Output of a DFT surrogate for possibly hypothetical materials (not first-principles results).

Formula	Space group	Functional	Shear modulus [GPa]
BaV2Ga4	I4/mmm	ML-r²SCAN	44.5
Rb6SBr4	R-3c, #167	ML-r²SCAN	6.6
LaMgPt2Ge2	P-3m1, #164	ML-r²SCAN	46.5
In3S4	R-3m, #166	ML-r²SCAN+rVV10	19.5